| Crystal | Theory | Remark | Separation work [J/m^2] |
|---|---|---|---|
| cubic AgSbF6(100) on top of rhombohedral SrNiF6(11-20) | ML-r2SCAN+rVV10 | this method failed a lab check | 0.46 |
| double perovskite Ca3WO6(001) on top of orthorhombic Mg2SiO4(100) | ML-r2SCAN+rVV10 | this method failed a lab check | 2.00 |